# Learned estimates of DFT results for known or invented materials (not calculations)

compound  space group  case  functional  remark  result
tetragonal AlInAs2(100) [zincblende (110)] with a tetragonal SnO(001) overlayer  -  -  ML-r2SCAN+rVV10  this method failed a lab check  work of separation 0.41 J m⁻²
monoclinic Rb3K(AlF4)4  P2_1/m  (001) facet  ML-DFT-r2SCAN  -  surface formation energy 0.30 J m⁻²
CuGa2 on GaAs(110)  -  -  ML-r2SCAN with HSE06 band edges  this method failed a lab check  n-SBH 0.79 eV
Cu2ZnGeTe3S  Cm  interstitial Be  an ML model of the study of a defect (r2SCAN+rVV10, against HSE06's band edges)  further charges may be stable  energy of formation of the defect with the Fermi energy at the gap centre, in the growth limit that favours it 2.56 eV